Machine-learning estimates, not calculations

When Bi(0001) in contact with V2C(111) is calculated with ML-predicted r2SCAN+rVV10 (remark: this method has passed no lab check, and failed one on pairs that react), the work of separation is 1.7 J/m².

We ran ML-predicted r2SCAN+rVV10 on P63/mmc NbSe2(0001) on C2/c Pd5B2(201) and found that its work of separation is 1.4 J/m².